At 300 K, Sc(HO)3 has an ML-estimated formation enthalpy of -2.05 eV per atom.
Co3W3N has an ML-estimated modulus of compression of 358 gigapascals at room temperature.